Machine-learning estimates, not calculations

K at an interstitial site and Ta on the Mo sublattice side by side in molybdenite (MoS2) (P63/mmc) was studied in ML-estimated HSE06, where its pair binding energy (Ta_Mo(-1) + K_i(+1) → Ta_Mo–K_i(0)) equals 0.39 eV. The nearest-neighbour pair of a single Ti atom replacing Hf and a single P atom replacing Hf in HfO2 (Pca21) was studied in surrogate HSE06, where its binding energy (positive if they attract) (P_Hf(+1) + Ti_Hf(0) → P_Hf–Ti_Hf(+1)) equals 0.44 eV. A complex of a W_Zr substitution and a Cu_i interstitial in monoclinic ZrO2 was studied in estimated HSE06, where its charge-neutral pair binding energy equals 0.7 eV. Within estimated HSE06, a Ca_Ga substitution beside C replacing an As atom in zinc-blende GaAs is found to have a binding energy (positive if they attract) (C_As(-1) + Ca_Ga(-1) → C_As–Ca_Ga(-2)) of -0.04 eV. Interstitial Li immediately neighbouring Ga substituting for Si in 4H-SiC was studied in surrogate HSE06, where its pair binding energy at total charge 0 equals 0.78 eV. The Sc_Al-Se_O pair in sapphire (Al2O3) was studied in ML-estimated HSE06, where its E_B (neutral) equals 0.16 eV. A Ba_Ga substitution paired with Sc substituting for Ga in β-Ga2O3 (C2/m) was studied in surrogate HSE06, where its binding energy (Fermi level at the conduction band's bottom) equals 0.12 eV. Within ML-HSE06, the nearest-neighbour pair of Li on the In sublattice and substitutional Mg on the In site in bixbyite In2O3 (Ia-3) is found to have a neutral-state association energy of 1.18 eV.